crystal; space group; case; method; surface energy [J/m2]
Ag₁₇Pt₉Si(101̄1); R3m; -; ML-r2SCAN; 1.19
ThCuKSeS₂(130); Cmcm; -; ML-r2SCAN; 0.41
Ga₁₆Co₃Er₄(101); P4/mmm; -; ML-r2SCAN; 1.35
Au₂Ca(113); P4/mmm; -; ML-r2SCAN+rVV10; 0.91
Ca6ThO8; Fm-3m; (100) surface; ML-r2SCAN; 0.70
Re₄HfCa(0001); P6₃mc; -; ML-r2SCAN; 2.12
La7C54; P-31m; (10-11) surface; ML-r2SCAN+rVV10; 1.72
NiMg(100); Fd3̄m; -; ML-r2SCAN; 1.48